Surrogate-model predictions

At the estimated r2SCAN level, migration of the Sr_Au–Va_Au pair in Au shows a migration barrier of 1.63 eV.

At the ML-estimated HSE06 level, vacancy-mediated vanadium diffusion on the Ge sublattice in Ge (+1 charge state) shows a migration barrier of 1.37 eV.